Estimates, from a fitted model

Columns: ML-estimated band gap E_g [eV]; ML-estimated thermal conductivity κ [W/(m K)]; ML-estimated melting point [kelvins]; ML-estimated heat of formation [eV/atom]; ML-estimated bulk modulus [GPa]
AlSb<sub>4</sub>Se<sub>8</sub>: 1.06, 0.63, 870, -0.40, 31.8
K<sub>1.6</sub>Cs<sub>0.4</sub>CeN<sub>6</sub>O<sub>18</sub>: 3.39, 1.55, 570, -0.93, 19.5
MoS0.05Se1.95: 1.48, 25.7, 1500, -0.80, 46.0
SrHf<sub>0.6</sub>Ge<sub>0.4</sub>O<sub>3</sub>: 5.15, 3.75, 2300, -3.29, 176
BeSiAs2: 1.70, 63, 1700, -0.29, 87
Ga<sub>1.96</sub>Ca<sub>0.04</sub>Se<sub>3</sub>: 2.24, 1.64, 1300, -0.85, 43.9
Tl0.02Rb1.98Ge2Hg3Te8: 1.11, 0.363, 760, -0.39, 17.3
Si0.75P0.25: 1.09, 20.6, 1300, -0.13, 68